{"formula": "SrCuF4", "sg": "Pnc2, no. 30", "xc": "ML-r2SCAN shifted to the HSE06 gap", "predicted blueshift of the absorption onset from the bandgap [eV]": 0.051}
{"formula": "SrGdCuSe2S", "sg": "Cmcm", "xc": "ML-r2SCAN shifted to the HSE06 gap", "predicted blueshift of the absorption onset from the bandgap [eV]": 0.641}
{"formula": "Ta3AsO10", "sg": "R-3m, no. 166", "xc": "ML-r2SCAN shifted to the HSE06 gap", "predicted blueshift of the absorption onset from the bandgap [eV]": 0.507}
{"formula": "ErIr2O4I", "sg": "P4/mmm, no. 123", "xc": "ML-r2SCAN shifted to the HSE06 gap", "remark": "4f levels left out", "predicted blueshift of the absorption onset from the bandgap [eV]": 0.454}
{"formula": "C13H17NO", "sg": "P21, no. 4", "xc": "ML-r2SCAN+rVV10 shifted to the HSE06 gap", "predicted blueshift of the absorption onset from the bandgap [eV]": 0.060}
{"formula": "C8H16N2O2", "sg": "P21/c", "xc": "ML-r2SCAN+rVV10 shifted to the HSE06 gap", "predicted blueshift of the absorption onset from the bandgap [eV]": 0.068}
{"formula": "TlPbBrF2", "sg": "Cmcm, no. 63", "xc": "ML-r2SCAN shifted to the HSE06 gap + SOC", "predicted blueshift of the absorption onset from the bandgap [eV]": 0.180}
{"formula": "LiBe3BO5", "sg": "Pmn21", "xc": "ML-r2SCAN shifted to the HSE06 gap", "predicted blueshift of the absorption onset from the bandgap [eV]": 0.270}
{"formula": "Na3BiClO8", "sg": "C2/c, no. 15", "xc": "ML-r2SCAN shifted to the HSE06 gap", "predicted blueshift of the absorption onset from the bandgap [eV]": 0.095}
{"formula": "Hg3Co4O3F19", "sg": "P42/mnm, no. 136", "xc": "ML-r2SCAN+U shifted to the HSE06 gap", "predicted blueshift of the absorption onset from the bandgap [eV]": 0.106}
{"formula": "CsCoRbBr4", "sg": "I-42m, no. 121", "xc": "ML-r2SCAN+U+rVV10 shifted to the HSE06 gap", "predicted blueshift of the absorption onset from the bandgap [eV]": 0.073}
{"formula": "KCo(CO3)2", "sg": "R-3, no. 148", "xc": "ML-r2SCAN shifted to the HSE06 gap", "predicted blueshift of the absorption onset from the bandgap [eV]": 0.088}